Calculated results with some random noise added

| Compound | Space group | System | Theory | Remark | Result |
|---|---|---|---|---|---|
| monoclinic hafnium dioxide | P21/c | complex formed by a C-on-O substitution and a Ca-on-Hf substitution | approximate HSE06 | - | (-/3-) charge transition level above the VBM 3.42 eV |
| α-aluminium oxide | - | complex formed by a Si-on-Al substitution and a Ti-on-Al substitution | approximate HSE06 | - | binding energy of the complex for Si(Al) (q = +1) + Ti(Al) (q = +1) → (Si(Al)–Ti(Al)) (q = +2) (energy released on pairing) -0.54 eV |
| 4H-carborundum | P63mc | complex formed by a Mg-on-Si substitution and a C self-interstitial | approximate HSE06 | Mg_Si–C_i can rearrange into a lower defect | (0/-) charge transition level above the VBM 2.16 eV |
| HfZrO4 (hafnium zirconate) | Pc | complex formed by a N-on-O substitution and a N-on-O substitution, alloy with ordered site occupancy | approximate HSE06 | - | binding energy of the complex for Fermi level in the middle of the gap (energy released on pairing) -0.14 eV |
| monoclinic ZrO2 | P21/c | Ge on Zr's site next to Hf on Zr's site | approximate HSE06 | - | (+/0) charge transition level above the VBM 0.05 eV |